Learned estimates of DFT results for materials that may not exist (not first-principles results)

With ML-r2SCAN with HSE06's shift, we obtain for Se61Sn25Te14 glass (remark: a learned potential made the glass; this method failed a lab check) a predicted Eg (Tauc) of 1.0 eV.

With ML-HSE06+D3, we obtain for YSb (R3m) a predicted E_gap of 0.0 eV.

With ML-r2SCAN+rVV10, we obtain for Na4BeP2 (R-3m) an electron effective mass m* of 0.3 m0.

With ML-r2SCAN, we obtain for the α-Ga2O3(0001)/VCoSi interface a specific interface energy γi of 0.6 J m-2.

Calculations on Ca5Mn3O12F (Pc) with ML-r2SCAN+U yield an electron effective mass m* of 11 m0.

With ML-RPBE, we obtain for the Ni2SrTe2Se(0 0 1) surface (P21) a ΔE_ads(HCOO) at the RPBE level of -1.1 eV.

With ML-PBEsol, we obtain for NbPtW (P63/mmc) an intrinsic resistivity at 300 K of 26 μΩ-cm.

Calculations on a Br-for-S substitution (Br(S)) in Sr2As2S6 (P21/c) with ML-r2SCAN with HSE06 band edges (remark: further charges may be stable) yield an acceptor ionization energy (0/−1) of 1.9 eV.